Machine-learning estimates, not calculations

Within ML-estimated r²SCAN+rVV10, the orthorhombic Ni$_2$Ge(100)/cubic CoAl(110) interface is found to have a work of separation of 3.34 J m⁻².
the fluorite-type NiSi$_2$(111)/monoclinic TaS$_3$(10$\bar{1}$) interface was studied in ML-estimated r²SCAN+rVV10, where its work of separation equals 0.38 J m⁻².
the interface between Na(110) and anti-CdI2-structured Ta$_2$C(01$\bar{1}$1) was studied in ML-estimated r²SCAN+rVV10 (remark: this method has passed no lab check, and failed one on pairs that react), where its work of separation equals 1.28 J m⁻².
the Heusler Co$_2$FeSi(110)/tetragonal YSi$_2$(103) interface was studied in ML-estimated r²SCAN+rVV10, where its work of separation equals 2.91 J m⁻².
Within ML-estimated r²SCAN+rVV10, the cubic ZnSe$_2$(100)/tetragonal SrHCl(001) interface is found to have a work of separation of 0.22 J m⁻².
F-43m CuBr(110) on Cmce P(010) was studied in ML-estimated r²SCAN+rVV10, where its work of separation equals 0.49 J m⁻².
the cubic GaSb(100)/tetragonal Cu$_2$ZnSiTe$_4$(001) interface was studied in ML-estimated r²SCAN+rVV10, where its work of separation equals 1.34 J m⁻².
Within ML-estimated r²SCAN+rVV10, the orthorhombic BaI$_2$(001)/cubic C(111) interface is found to have a work of separation of 0.55 J m⁻².
the body-centered tetragonal In(101)/cubic Rb$_2$SnCl$_6$(111) interface was studied in ML-estimated r²SCAN+rVV10 (remark: this method failed a lab check: work of separation), where its work of separation equals 0.22 J m⁻².
the cubic MgAg(100)/cubic CoGa(110) interface was studied in ML-estimated r²SCAN+rVV10, where its work of separation equals 2.17 J m⁻².
the tetragonal TiAl(110)/perovskite Ti$_3$AlC(100) interface was studied in ML-estimated r²SCAN+rVV10, where its work of separation equals 4.6 J m⁻².
the orthorhombic Pd$_3$S(001)/rock-salt MgO(100) interface was studied in ML-estimated r²SCAN+rVV10 (remark: this method failed a lab check: work of separation), where its work of separation equals 0.88 J m⁻².
Within ML-estimated r²SCAN+rVV10, the cubic LaMg(111)/hexagonal BeO(11$\bar{2}$0) interface (remark: this method failed a lab check: work of separation) is found to have a work of separation of 0.84 J m⁻².
Within ML-estimated r²SCAN+rVV10, the orthorhombic FeAl$_6$(001)/tetragonal Ni$_2$B(101) interface is found to have a work of separation of 4.06 J m⁻².
Within ML-estimated r²SCAN+rVV10, the hexagonal PtSn(10$\bar{1}$0)/orthorhombic BaAu$_2$P$_4$(001) interface (remark: this method failed a lab check: work of separation) is found to have a work of separation of 1.42 J m⁻².
Within ML-estimated r²SCAN+rVV10, the hexagonal SrCuAs(0001)/cubic PbS(111) interface is found to have a work of separation of 2.05 J m⁻².